Estimates for ideal, clean interfaces

compound & functional & remark & work of separation [J/m^2] \\
\hline
orthorhombic LaRh(010) covered by cubic ScPt(111) & ML-predicted r2SCAN+rVV10 & - & 2.26 \\
CsCl-type TlCl(100) covered by cubic LaSe(100) & ML-predicted r2SCAN+rVV10 & this method failed a lab check: work of separation & 0.56 \\
cubic Co₂MnSi(111) covered by cubic TbHg(111) & ML-predicted r2SCAN+rVV10 & - & 3.56 \\
cubic RuAl(111) covered by cubic Nb₃Sn(111) & ML-predicted r2SCAN+rVV10 & - & 6.03 \\